Estimated by a model fitted to DFT

{"formula": "RbHoSe2(10-14) with an YbIn(100) overlayer", "xc": "estimated r²SCAN+rVV10", "remark": "this method failed a lab check: work of separation", "work of separation W_sep [J m⁻²]": 1.03}
{"formula": "δ-NbN(100) with an AuZn(110) overlayer", "xc": "estimated r²SCAN+rVV10", "work of separation W_sep [J m⁻²]": 1.66}
{"formula": "P6/mmm NbB2(0001) on P6422 TaSi2(0001)", "xc": "estimated r²SCAN+rVV10", "work of separation W_sep [J m⁻²]": 5.24}
{"formula": "Na2PtO2(010) with a NiF2(100) overlayer", "xc": "estimated r²SCAN+rVV10", "work of separation W_sep [J m⁻²]": 1.11}
{"formula": "K(110) on ThO2(111) (fluorite structure)", "xc": "estimated r²SCAN+rVV10", "remark": "this method failed a lab check: a work of adhesion's change between two substrates", "work of separation W_sep [J m⁻²]": 0.29}
{"formula": "AuZn(100) with a V8N(100) overlayer", "xc": "estimated r²SCAN+rVV10", "work of separation W_sep [J m⁻²]": 3.65}
{"formula": "TiNiSn(110) with a Cu6Sn5(100) overlayer", "xc": "estimated r²SCAN+rVV10", "remark": "this method failed a lab check: work of separation", "work of separation W_sep [J m⁻²]": 2.54}
{"formula": "Pnma NiGe(101) on P4/mmm CuAu(001)", "xc": "estimated r²SCAN+rVV10", "work of separation W_sep [J m⁻²]": 3.09}
{"formula": "Cr3C(001) with a Pd3Sn(110) overlayer", "xc": "estimated r²SCAN+rVV10", "work of separation W_sep [J m⁻²]": 4.25}
{"formula": "Pm-3n V3Si(110) on Fddd Ag2SeO4(011)", "xc": "estimated r²SCAN+rVV10", "remark": "this method failed a lab check: work of separation", "work of separation W_sep [J m⁻²]": 5.1}
{"formula": "P6/mmm LaZn5(10-10) on I-4 Cu2ZnSnS4(100)", "xc": "estimated r²SCAN+rVV10", "remark": "this method failed a lab check: work of separation", "work of separation W_sep [J m⁻²]": 2.03}
{"formula": "ZnO(10-10) with a LuIr2(100) overlayer", "xc": "estimated r²SCAN+rVV10", "remark": "this method failed a lab check: work of separation", "work of separation W_sep [J m⁻²]": 2.92}
{"formula": "ZnIn2Se4(100) with a PrCd(110) overlayer", "xc": "estimated r²SCAN+rVV10", "remark": "this method failed a lab check: work of separation", "work of separation W_sep [J m⁻²]": 1.63}
{"formula": "ThOSe(001) with a Tm(0001) overlayer", "xc": "estimated r²SCAN+rVV10", "remark": "this method failed a lab check: work of separation", "work of separation W_sep [J m⁻²]": 1.78}
{"formula": "AlAs(111)A with a ZrPtGe(001) overlayer", "xc": "estimated r²SCAN+rVV10", "remark": "this method failed a lab check: work of separation", "work of separation W_sep [J m⁻²]": 2.14}
{"formula": "Fe2B(101) with a Mo5Si3(100) overlayer", "xc": "estimated r²SCAN+rVV10", "work of separation W_sep [J m⁻²]": 4.41}
{"formula": "TiH2(101) with a Pb(100) overlayer", "xc": "estimated r²SCAN+rVV10", "work of separation W_sep [J m⁻²]": 1}
{"formula": "NaInSe2(01-12) with a TiIr3(110) overlayer", "xc": "estimated r²SCAN+rVV10", "remark": "this method failed a lab check: work of separation", "work of separation W_sep [J m⁻²]": 2.21}
{"formula": "SnO2(100) with a Mg2GeO4(110) overlayer", "xc": "estimated r²SCAN+rVV10", "work of separation W_sep [J m⁻²]": 1.75}
{"formula": "Ta(100) with a TiW(100) [bcc (100)] overlayer", "xc": "estimated r²SCAN+rVV10", "work of separation W_sep [J m⁻²]": 6.18}
{"formula": "Mo2N(001) with a TiB2(10-12) overlayer", "xc": "estimated r²SCAN+rVV10", "work of separation W_sep [J m⁻²]": 4.56}
{"formula": "RbErO2(0001) with a Te(10-10) overlayer", "xc": "estimated r²SCAN+rVV10", "work of separation W_sep [J m⁻²]": 0.39}
{"formula": "NiAl(110) on SiC(10−10) (4H structure)", "xc": "estimated r²SCAN+rVV10", "remark": "this method failed its lab check", "work of separation W_sep [J m⁻²]": 2.55}
{"formula": "Pt(100) with a HfN(100) overlayer", "xc": "estimated r²SCAN+rVV10", "work of separation W_sep [J m⁻²]": 4.71}
{"formula": "Fm-3m Ag(110) on P63/mmc Ti(0001)", "xc": "estimated r²SCAN+rVV10", "work of separation W_sep [J m⁻²]": 2.92}
{"formula": "MnPS3(001) with a TaS2(0001) overlayer", "xc": "estimated r²SCAN+rVV10", "remark": "this method failed a lab check: work of separation", "work of separation W_sep [J m⁻²]": 0.32}
{"formula": "LaSb5O12(10-14) with a BaSnF6(01-12) overlayer", "xc": "estimated r²SCAN+rVV10", "work of separation W_sep [J m⁻²]": 0.74}
{"formula": "YCu5(11-21) with a Sr(10-10) overlayer", "xc": "estimated r²SCAN+rVV10", "work of separation W_sep [J m⁻²]": 1.68}
{"formula": "MgPd(100) with a Cu3Al(001) overlayer", "xc": "estimated r²SCAN+rVV10", "work of separation W_sep [J m⁻²]": 3.14}
{"formula": "Ga2AsP(100) [zincblende (110)] with a KF(100) overlayer", "xc": "estimated r²SCAN+rVV10", "work of separation W_sep [J m⁻²]": 0.41}
{"formula": "BaH2(001) with a V3B4(110) overlayer", "xc": "estimated r²SCAN+rVV10", "remark": "this method failed a lab check: work of separation", "work of separation W_sep [J m⁻²]": 1.94}
{"formula": "P-3m1 Ti2O(10-10) on Fd-3m MgCu2(100)", "xc": "estimated r²SCAN+rVV10", "work of separation W_sep [J m⁻²]": 3.58}